AgAlO6Si2 (010) [No. 15], from the bulk band edges by ML-HSE → ionization energy 7.8 eV
Ta3Si on amorphous ZrO2 by ML-r²SCAN (remark: a learned potential made the glass) → unrelaxed Wad 2.9 J/m2
Ag3CsTe5Y2 [No. 63], T/K = 300 by ML-r2SCAN+rVV10 → κL (isotopically pure) 0.7 W/(m·K)
LaScWO6 [P21] by ML-r²SCAN → isotropic average of the lattice thermal conductivity tensor at 300 K without isotopic disorder (phonon Boltzmann equation, r2SCAN meta-GGA) 2.6 W/(m·K)
In0.6875Ga0.3125P/Al0.1875Ga0.8125As0.1875P0.375Sb0.4375 interface, coherently strained to (001)-oriented In0.875Al0.125As by ML-HSE06 + spin-orbit coupling (remark: this method failed a lab check) → conduction band offset (Al0.1875Ga0.8125As0.1875P0.375Sb0.4375 relative to In0.6875Ga0.3125P) 0.3 eV
Ba2Cr2O5 [No. 46] by ML-HSE → electronic contribution to the dielectric constant 4.4
CuO12P3TiZn [No. 161], Cu_Ti + Ti_Cu antisite pair, charge: 0 by ML-r²SCAN → antisite pair formation energy (nearby sites) 0.2 eV
4H-SiC covered by a-Sc0.8Ta0.2O1.7 by ML-r2SCAN with hybrid band edges (remark: a learned potential made the glass; this method failed a lab check) → conduction-band offset ΔEc (Sc0.8Ta0.2O1.7 relative to 4H-SiC) 0.5 eV